Estimated by a model fitted to DFT

## alpha-calcium difluoride, pair made of a bromine substitutional on fluorine and an interstitial hydrogen atom
ML-HSE06 results
pair binding energy (Br$_{F}^{•}$ + H$_{i}^{•}$ -> (Br$_{F}$-H$_{i}$)$^{••}$, positive means attraction): 0.07 eV

## baddeleyite-type hafnium dioxide, pair made of a barium substitutional on hafnium and an interstitial cobalt atom
ML-predicted HSE06 results
pair binding energy (Fermi level at the conduction band minimum, positive means attraction): 0.15 eV

## gallium monoarsenide, pair made of an oxygen substitutional on arsenic and an interstitial lithium atom
ML-estimated HSE06 results
pair binding energy (O$_{As}^{•}$ + Li$_{i}^{•}$ -> (O$_{As}$-Li$_{i}$)$^{••}$, positive means attraction): -0.14 eV

## CuAu-type In$_{0.5}$Ga$_{0.5}$As, pair made of an aluminum substitutional on indium and a copper substitutional on gallium, alloy in an ordered configuration
ML-HSE06 results
pair binding energy (Al$_{In}^{×}$ + Cu$_{Ga}^{×}$ -> (Al$_{In}$-Cu$_{Ga}$)$^{×}$, positive means attraction): 0.01 eV

## gallium monophosphide, pair made of an indium substitutional on gallium and a gallium self-interstitial
estimated HSE06 results
pair binding energy (Fermi level at the valence band maximum, positive means attraction): 0.07 eV

## elemental silicon, pair made of an interstitial carbon atom and an interstitial copper atom
surrogate HSE06 results
pair binding energy (neutral defects, positive means attraction): 1.4 eV

## aluminium arsenide, pair made of a beryllium substitutional on aluminum and an interstitial vanadium atom
surrogate HSE06 results
pair binding energy (neutral defects, positive means attraction): 2.43 eV

## rutile germanium oxide in P4$_{2}$/mnm, pair made of a gallium substitutional on germanium and a phosphorus substitutional on germanium
ML-HSE06 results
pair binding energy (Ga$_{Ge}^{×}$ + P$_{Ge}^{•}$ -> (Ga$_{Ge}$-P$_{Ge}$)$^{•}$, positive means attraction): 0.36 eV

## zinc blende Si$_{0.5}$Ge$_{0.5}$ in F$\bar{4}$3m, pair made of a vanadium substitutional on germanium and a silicon vacancy, alloy in an ordered configuration
ML-HSE06 results
pair binding energy (Fermi level at the valence band maximum, positive means attraction): 0.73 eV

## 4H-carborundum in P6$_{3}$mc, pair made of a silver substitutional on carbon and an oxygen substitutional on silicon
estimated HSE06 results
pair binding energy (neutral defects, positive means attraction): 3.8 eV

## HfZrO4 in Pc, interstitial C next to interstitial Cu, an ordered alloy
ML-predicted HSE06 results
pair binding energy (C$_{i}$′′ + Cu$_{i}^{•}$ -> (C$_{i}$-Cu$_{i}$)′, positive means attraction): 1.13 eV

## bixbyite indium sesquioxide in Ia$\bar{3}$, pair made of a carbon substitutional on indium and a niobium substitutional on indium
estimated HSE06 results
pair binding energy (C$_{In}^{•}$ + Nb$_{In}^{••}$ + e⁻ -> (C$_{In}$-Nb$_{In}$)$^{••}$, positive means attraction): 0.43 eV

## indium gallium zinc oxide in P2/m, pair made of an antimony substitutional on gallium and an oxygen vacancy, alloy in an ordered configuration
surrogate HSE06 results
pair binding energy (Sb$_{Ga}^{••}$ + V$_{O}^{×}$ -> (Sb$_{Ga}$-V$_{O}$)$^{••}$, positive means attraction): 1.18 eV

## wurtzite GaN in P63mc, O on N's site next to interstitial C
ML-predicted HSE06 results
pair binding energy (Fermi level at the conduction band minimum, positive means attraction): 1.29 eV

## zinc-blende InP in F-43m, B on In's site next to Mn on In's site
surrogate HSE06 results
pair binding energy (B$_{In}^{×}$ + Mn$_{In}$′ -> (B$_{In}$-Mn$_{In}$)′, positive means attraction): -0.01 eV

## theta-aluminium oxide, pair made of a chlorine substitutional on oxygen and a nitrogen substitutional on oxygen
ML-estimated HSE06 results
pair binding energy (neutral defects, positive means attraction): 4.59 eV

## rutile (titanium(IV) oxide), pair made of an antimony substitutional on titanium and an interstitial fluorine atom
ML-predicted HSE06 results
pair binding energy (neutral defects, positive means attraction): 2.39 eV

## hexagonal La2O3 in P-3m1, C on O's site next to Sr on La's site
ML-estimated HSE06 results
pair binding energy (C$_{O}^{••}$ + Sr$_{La}$′ -> (C$_{O}$-Sr$_{La}$)$^{•}$, positive means attraction): 0.57 eV

## beta-gallia, pair made of a carbon substitutional on gallium and a lithium substitutional on gallium
ML-HSE06 results
pair binding energy (Fermi level in the middle of the gap, positive means attraction): 1.4 eV

## aluminium nitride, pair made of a beryllium substitutional on aluminum and a selenium substitutional on nitrogen
estimated HSE06 results
pair binding energy (Fermi level at the conduction band minimum, positive means attraction): 1.23 eV

## 2H-tungsten(IV) selenide, pair made of an interstitial hydrogen atom and an interstitial sodium atom
estimated HSE06 results
pair binding energy (H$_{i}^{×}$ + Na$_{i}^{•}$ + e⁻ -> (H$_{i}$-Na$_{i}$)$^{×}$, positive means attraction): 0.23 eV

## C in Fd-3m, H on C's site next to Mn on C's site
ML-predicted HSE06 results
pair binding energy (Fermi level at the conduction band minimum, positive means attraction): 3.31 eV

## α-quartz SiO2 in P3221, Li on Si's site next to S on O's site
surrogate HSE06 results
pair binding energy (Li$_{Si}^{•}$ + S$_{O}^{×}$ -> (Li$_{Si}$-S$_{O}$)$^{•}$, positive means attraction): 6.05 eV

## β-trisilicon tetranitride, pair made of a germanium substitutional on silicon and a phosphorus substitutional on silicon
ML-predicted HSE06 results
pair binding energy (Ge$_{Si}$′′ + P$_{Si}$′ -> (Ge$_{Si}$-P$_{Si}$)′′′, positive means attraction): -0.2 eV

## sinoite (disilicon dinitride oxide), pair made of a boron substitutional on silicon and a barium substitutional on silicon
ML-predicted HSE06 results
pair binding energy (B$_{Si}^{×}$ + Ba$_{Si}^{•}$ -> (B$_{Si}$-Ba$_{Si}$)$^{•}$, positive means attraction): 1.73 eV

## zinc monoxide, pair made of a copper substitutional on zinc and a copper substitutional on zinc
ML-HSE06 results
pair binding energy (Cu$_{Zn}^{×}$ + Cu$_{Zn}^{×}$ + e⁻ -> (Cu$_{Zn}$-Cu$_{Zn}$)′, positive means attraction): 0.22 eV

## zircon-type hafnium(IV) silicate, pair made of an arsenic substitutional on hafnium and an interstitial chlorine atom
ML-predicted HSE06 results
pair binding energy (As$_{Hf}^{•}$ + Cl$_{i}^{×}$ -> (As$_{Hf}$-Cl$_{i}$)$^{•}$, positive means attraction): 1.03 eV

## diamond-cubic Ge in Fd-3m, Ga on Ge's site next to Te on Ge's site
estimated HSE06 results
pair binding energy (neutral defects, positive means attraction): 1.58 eV

## cuprite (dicopper oxide), pair made of a carbon substitutional on copper and a tungsten substitutional on copper
surrogate HSE06 results
pair binding energy (C$_{Cu}^{×}$ + W$_{Cu}^{•}$ -> (C$_{Cu}$-W$_{Cu}$)$^{•}$, positive means attraction): 0.43 eV